Surrogate-model predictions

Task: estimate the ML-hybrid DFT (HSE06) result for Ca on Hf's site next to Mo on Hf's site in monoclinic HfO2 [P21/c].
Answer: Eb (isolated defects minus complex) for Ca_Hf′′ + Mo_Hf•• → (Ca_Hf–Mo_Hf)× 1.17 eV

Task: estimate the ML-predicted hybrid DFT (HSE06) result for Zr substituting for Si adjacent to Ag substituting for Si in alpha-quartz SiO₂ [P3₂21].
Answer: Eb (isolated defects minus complex) for Ag_Si′ + Zr_Si× → (Ag_Si–Zr_Si)′ 0.92 eV